ML-r2SCAN on a learned potential's paths predicts that Ir vacancy diffusion in La₆Ir₃Te [P2₁/m, no. 11] (path: the easiest) has a migration barrier of 1.5 eV.

ML-r2SCAN+rVV10 with HSE06 band edges predicts that cubic ZnS (110) on cubic PbSe (110), lattice match 3 has a valence band offset Ev(ZnS) − Ev(PbSe) of -1.3 eV.

ML-r2SCAN gives the (112) surface plane of Cr₃C₂ [C2/m, no. 12] a work function Φ of 4.6 eV.

ML-r2SCAN predicts that Fe₂GaSn [Fm3̄m, no. 225] has a formation energy per atom of 0.2 eV/atom.

ML-HSE06 predicts that N on Te's site in AgIn3P2Te2 [P-4m2] (remark: further charges may be stable) has a (-/0) level relative to the valence band maximum of 0.1 eV.

an ML model of an optimally tuned hybrid with spin-orbit coupling predicts that Zn2Sb2O7 [Fd-3m] has an estimated band gap Eg of 3.6 eV.

ML-r2SCAN, with HSE06's ε∞ predicts that Er₄Al₃GaO₁₂ [P2, no. 3] has a total (electronic + ionic) dielectric constant of 16.

ML-r2SCAN gives the Al₃Pt/SiO₂ interface (remark: a learned potential made the glass) a work of separation with slabs frozen at the interface geometry of 0.9 J m⁻².